Estimates from a network trained on simulations for materials that may not exist (not first-principles results)

ML-HSE06 run on CrPdIrO6 (P42nm) finished: predicted energy gap = 0.8 eV
ML-HSE06 + SOC run on AlAs0.6875Sb0.3125/Zn0.3125Mg0.6875S0.875Te0.125 on Si0.75Ge0.25(001) (remark: this method failed a lab check) finished: conduction-band edge of Zn0.3125Mg0.6875S0.875Te0.125 above that of AlAs0.6875Sb0.3125 = 0.2 eV
ML-r2SCAN+rVV10 run on melt-quenched amorphous Zr28In3Se69 (at.%) (remark: a learned potential made the glass) finished: modulus of elasticity = 37 GPa
ML-r2SCAN+rVV10 with HSE06 band edges run on Pt3Sn(111) on TiO2(001) (anatase structure) finished: ΦBn = 0.5 eV
ML-r2SCAN+rVV10 with HSE06 band edges run on CsNaTe (P4/nmm), Zr dopant on a Cs site (Zr_Cs) (remark: further charges may be stable) finished: donor level (0/+) above Ev = 2.2 eV
ML-r2SCAN+rVV10 run on BaY2In2SiSe10 (P1) finished: incompressibility = 36 GPa
ML-r2SCAN+rVV10 with HSE06 band edges run on Rh(111)/fluorite-structured SrF2(111) finished: ΦBn = 3.9 eV
ML-r2SCAN+rVV10 run on Ba3GeTe4 (Pmn21), (101)-oriented surface, from the bulk band edges finished: ionization potential (IP) = 4.5 eV
ML-r2SCAN+rVV10 with HSE06 band edges run on AgMg(110)/Sr-terminated orthorhombic perovskite-structured SrHfO3(010) finished: ΦBn = 2.2 eV
ML-HSE06 run on Co8In12O25(O2) (Amm2) finished: predicted energy gap = 1.9 eV
ML-r2SCAN run on SrCaTi3O8 (R-3m) finished: incompressibility = 132 GPa
an ML model of a dielectric-dependent hybrid + SOC run on KNb0.5Sb0.5O3/KTaO3 heterojunction, coherently strained to (001)-oriented Ba0.5Pb0.5TiO3 (remark: this method failed a lab check) finished: conduction-band edge of KTaO3 above that of KNb0.5Sb0.5O3 = -0.6 eV
ML-r2SCAN run on ScMgPdZn (F-43m) finished: shear modulus G = 37 GPa
ML-r2SCAN run on Rb3AlN2 (Ia-3) finished: shear modulus G = 14 GPa
an ML model of a dielectric-dependent hybrid + SOC run on CaZr0.25Ti0.75O3/BiGaO3 on GdScO3(001) (remark: this method failed a lab check) finished: valence-band edge of CaZr0.25Ti0.75O3 above that of BiGaO3 = -1.1 eV
ML-r2SCAN run on CoCaBeSi (P4/nmm) finished: predicted energy gap = 0.0 eV
ML-r2SCAN+rVV10 with HSE06 band edges run on cubic NaCl(110) on an orthorhombic La2TiO5(001) substrate finished: valence-band edge of NaCl above that of La2TiO5 = -0.8 eV
ML-HSE06 + SOC run on InAlAs (6.25% In)/ZnMgSe (25% Zn) heterojunction, coherently strained to (001)-oriented GaAs (remark: this method failed a lab check) finished: conduction-band edge of Zn0.25Mg0.75Se above that of In0.0625Al0.9375As = 0.0 eV
ML-r2SCAN run on C10H13NO4 (P-1), N and H on each other's sites, charge: 0 finished: close anti-site pair energy = 0.6 eV
ML-HSE06 + SOC run on GaAsSb (68.75% Sb)/InAlAs (25% In) heterojunction, coherently strained to (110)-oriented In0.2Ga0.8As (remark: this method failed a lab check) finished: conduction-band edge of In0.25Al0.75As above that of GaAs0.3125Sb0.6875 = 0.2 eV
ML-r2SCAN run on In3Ga3Pd2 (P4/mmm) finished: bulk resistivity at room temperature = 19 μΩ cm
ML-RPBE run on Pd2IrS6 (Cmmm), (010)-oriented surface finished: energy of chlorine adsorption with the revised Perdew–Burke–Ernzerhof (RPBE) functional = 0.5 eV
ML-HSE06 + SOC run on InP/Cd0.0625Mg0.9375S0.5Te0.5 on InP(001) (remark: this method failed a lab check) finished: valence-band edge of InP above that of Cd0.0625Mg0.9375S0.5Te0.5 = 0.3 eV
ML-r2SCAN+rVV10 with HSE06 band edges run on NbSeCl3 (P2/c), Na in an interstitial position (Na_i), growth conditions most conducive to defect formation (remark: further charges may be stable) finished: defect formation enthalpy with the Fermi energy at midgap = 0.9 eV
ML-r2SCAN run on Ti3Co2Pd (P4/mmm) finished: shear modulus G = 63 GPa
ML-r2SCAN run on YMn4Ge2 (Pnnm) finished: incompressibility = 78 GPa
ML-r2SCAN+U+rVV10 run on CsMnBrCl6 (Cm) finished: formation energy from the elements = -1.1 eV atom⁻¹
ML-r2SCAN run on In2Ga4O9 (P63/mcm) finished: electron band mass = 0.24 mₑ
ML-r2SCAN run on K2LaAu3O10 (Pnn2) finished: incompressibility = 59 GPa
ML-r2SCAN run on a-Zr65Nb35 (at.%) (remark: a learned potential made the glass; the modulus is about 15% above a fully relaxed glass's) finished: modulus of elasticity = 68 GPa
ML-r2SCAN+rVV10 with HSE06 band edges run on hexagonal MoC(10-10) on an orthorhombic BiInO3(100) substrate (remark: this method failed a lab check) finished: ΦBn = 1.6 eV
ML-r2SCAN+U run on RbPa2TlW2O12 (Cm) finished: formation energy from the elements = -2.8 eV atom⁻¹